Estimates for ideal, clean interfaces

P4/mmm NbIr(101) on Cmcm DyCl3(001) was studied in ML-estimated r²SCAN+rVV10 (remark: this method failed a lab check: work of separation), where its work of interfacial separation equals 1 J/m².